Estimated by a model fitted to DFT

| crystal | theory | remark | result |
|---|---|---|---|
| Pbcn W2C(010) on Pm-3m SrMnO3(111) | ML-estimated r²SCAN+rVV10 | this method failed a lab check: work of separation | work of separation per unit area 3.49 J/m^2 |
| tetragonal molybdenum dioxide (001)/cesium lead chloride (100) junction | ML-estimated r²SCAN+rVV10 | this method failed a lab check: work of separation | work of separation per unit area 0.96 J/m^2 |
| Ta$_{2}$AlC (0001)/Pd$_{3}$Te$_{2}$ (010) junction | ML-estimated r²SCAN+rVV10 | - | work of separation per unit area 3.58 J/m^2 |
| molybdenum phosphide (10-11)/indium (110) junction | ML-estimated r²SCAN+rVV10 | - | work of separation per unit area 2.37 J/m^2 |
| Sc$_{5}$Ge$_{3}$ (10-10)/lanthanum oxyselenide (01-11) junction | ML-estimated r²SCAN+rVV10 | this method failed a lab check: work of separation | work of separation per unit area 1.51 J/m^2 |
| titanium aluminide (001)/YRh$_{2}$ (111) junction | ML-estimated r²SCAN+rVV10 | - | work of separation per unit area 3.63 J/m^2 |
| β-Co (111)/Co$_{2}$FeAl (111) junction | ML-estimated r²SCAN+rVV10 | - | work of separation per unit area 4.44 J/m^2 |
| barium stannate (100)/potassium tantalate (100) junction | ML-estimated r²SCAN+rVV10 | - | work of separation per unit area 1.19 J/m^2 |
| Pa-3 ZnSe2(100) on R-3m LaCuO2(01-12) | ML-estimated r²SCAN+rVV10 | - | work of separation per unit area 0.49 J/m^2 |
| dinickel germanide (101)/strontium dialuminate (100) junction | ML-estimated r²SCAN+rVV10 | this method failed a lab check: work of separation | work of separation per unit area 0.74 J/m^2 |
| Fm-3m Co2MnGa(110) on Fm-3m Co(110) | ML-estimated r²SCAN+rVV10 | - | work of separation per unit area 4.55 J/m^2 |
| P-3m1 BaMg2Sb2(0001) on Fm-3m SrF2(111) | ML-estimated r²SCAN+rVV10 | - | work of separation per unit area 0.59 J/m^2 |
| ruthenium dioxide (101)/IrGe$_{4}$ (0001) junction | ML-estimated r²SCAN+rVV10 | - | work of separation per unit area 1.83 J/m^2 |
| Fd-3m Lu2Sn2O7(110) on Fm-3m Rb2PbCl6(110) | ML-estimated r²SCAN+rVV10 | - | work of separation per unit area 0.39 J/m^2 |
| rhenium (10-11)/A15 tungsten (110) junction | ML-estimated r²SCAN+rVV10 | - | work of separation per unit area 6.01 J/m^2 |
| dititanium carbide (100)/copper indium telluride (001) junction | ML-estimated r²SCAN+rVV10 | this method failed a lab check: work of separation | work of separation per unit area 2.29 J/m^2 |
| Fd-3m SrPd2(111) on Cmc21 Mg2PN3(100) | ML-estimated r²SCAN+rVV10 | this method failed a lab check: work of separation | work of separation per unit area 1.18 J/m^2 |
| Mg(0001) on NaF(110) (rock salt structure) | ML-estimated r²SCAN+rVV10 | this method failed a lab check: a work of adhesion's change between two substrates | interface separation energy 0.51 J/m^2 |
| tantalum (110)/baryte-type barium sulfate (100) stack | ML-estimated r²SCAN+rVV10 | this method failed a lab check: a work of adhesion's change between two substrates | interface separation energy 0.81 J/m^2 |
| cobalt(II) oxide (100)/bismuth oxytelluride (112) junction | ML-estimated r²SCAN+rVV10 | - | work of separation per unit area 0.66 J/m^2 |
| barium oxide (100)/NaMgAs (001) junction | ML-estimated r²SCAN+rVV10 | - | work of separation per unit area 0.54 J/m^2 |
| chromium monoboride (010)/SrTl (100) junction | ML-estimated r²SCAN+rVV10 | - | work of separation per unit area 2.91 J/m^2 |
| P63/mmc Cd(0001) on Fm-3m Co(110) | ML-estimated r²SCAN+rVV10 | - | work of separation per unit area 2.38 J/m^2 |
| ruthenium (0001)/NbPd$_{3}$ (001) junction | ML-estimated r²SCAN+rVV10 | - | work of separation per unit area 5.45 J/m^2 |